Estimated by a model fitted to DFT

Formula & Method & Remark & Work of separation per unit area [J/m2] \\
\hline
Im-3m W(110) on R-3c LaAlO3(10-14) & ML-predicted r2SCAN+rVV10 & this method failed a lab check: work of separation & 1.85 \\
film of TaN(11-20) [P-6m2] on cubic YN(100) & ML-predicted r2SCAN+rVV10 & this method failed a lab check: work of separation & 2.08 \\
P41212 SiO2(001) on R-3m BaNiF6(10-10) & ML-predicted r2SCAN+rVV10 & - & 1.46 \\
film of hexagonal YCu$_{5}$(0001) on tetragonal AlInAs$_{2}$(001) [zincblende (100)] & ML-predicted r2SCAN+rVV10 & this method failed a lab check: work of separation & 1.8 \\